Output of a DFT surrogate for real and hypothetical materials (not simulated directly):

Calculations on Ba₃HfP₃ in P2₁/c, monoclinic with ML-r2SCAN+rVV10 yield a ρλ of 178 ×10⁻¹⁶ Ω m².
Calculations on B₅Au₂ in P6₃/mcm, hexagonal with ML-DFT-r2SCAN yield a ρλ of 19 ×10⁻¹⁶ Ω m².
With ML-DFT-r2SCAN, we obtain for MgTi₅Rh₆ in Immm, orthorhombic a ρλ of 12 ×10⁻¹⁶ Ω m².
With ML-DFT-r2SCAN, we obtain for LaScSb in P4/nmm a ρλ of 31 ×10⁻¹⁶ Ω m².
Calculations on Pd₄SbSe in Imma, orthorhombic with ML-DFT-r2SCAN yield a ρλ of 17 ×10⁻¹⁶ Ω m².
With ML-DFT-r2SCAN, we obtain for Ti₂V₂AsC₂S₃ in P6̄m2, hexagonal a ρλ of 27 ×10⁻¹⁶ Ω m².
Calculations on Sr₂MgAl₂Zn₄Ir₄ in Cm, monoclinic with ML-DFT-r2SCAN yield a ρλ of 22 ×10⁻¹⁶ Ω m².
Calculations on Zr₈Fe₈Co₄Pt₃ in R3̄, rhombohedral with ML-DFT-r2SCAN yield a ρλ of 23 ×10⁻¹⁶ Ω m².
Calculations on La3ScMn4Ga4 in P-31m with ML-DFT-r2SCAN yield a ρλ of 45 ×10⁻¹⁶ Ω m².
Calculations on Sr₄Pd₁₅Pb₆O₁₀ in R3̄m, rhombohedral with ML-DFT-r2SCAN yield a ρλ of 51 ×10⁻¹⁶ Ω m².
Calculations on Zn₃SnBi₂ in Cmcm, orthorhombic with ML-r2SCAN+rVV10 yield a ρλ of 13 ×10⁻¹⁶ Ω m².
Calculations on V₅AlPb₂ in I4/mcm, tetragonal with ML-DFT-r2SCAN yield a ρλ of 39 ×10⁻¹⁶ Ω m².
With ML-DFT-r2SCAN, we obtain for Fe₄Rh₃ in R3̄m, rhombohedral a ρλ of 11 ×10⁻¹⁶ Ω m².
Calculations on Ti₂Sc₄Ru₃C₃ in C2/c, monoclinic with ML-DFT-r2SCAN yield a ρλ of 21 ×10⁻¹⁶ Ω m².
Calculations on Sr₂Au₂Ga₃ in C2/m, monoclinic with ML-DFT-r2SCAN yield a ρλ of 18 ×10⁻¹⁶ Ω m².
Calculations on YScZn in Pnma with ML-DFT-r2SCAN yield a ρλ of 86 ×10⁻¹⁶ Ω m².
Calculations on Dy₅Te₅PdRu₂W₃ in Pm, monoclinic with ML-DFT-r2SCAN yield a ρλ of 46 ×10⁻¹⁶ Ω m².
With ML-DFT-r2SCAN, we obtain for MgCo₂Al₃ in Cmmm, orthorhombic a ρλ of 18 ×10⁻¹⁶ Ω m².
Calculations on Y3Au5Al6 in Pmmn with ML-DFT-r2SCAN yield a ρλ of 21 ×10⁻¹⁶ Ω m².
Calculations on BaSr4Ir in Pmc21 with ML-DFT-r2SCAN yield a ρλ of 52 ×10⁻¹⁶ Ω m².
With ML-DFT-r2SCAN, we obtain for InCo₃Pt₂ in P4/mmm, tetragonal a ρλ of 11 ×10⁻¹⁶ Ω m².
Calculations on NiRh₄Pt₃ in I4/mmm, tetragonal with ML-DFT-r2SCAN yield a ρλ of 6.2 ×10⁻¹⁶ Ω m².
Calculations on Zn₈RuAg₂ in Immm, orthorhombic with ML-DFT-r2SCAN yield a ρλ of 17 ×10⁻¹⁶ Ω m².
Calculations on La₄Ni₂Al₅ in P2/m, monoclinic with ML-DFT-r2SCAN yield a ρλ of 18 ×10⁻¹⁶ Ω m².